Ba3AgTeO6F in P21/m
functional: ML-r2SCAN
G: 27.6 GPa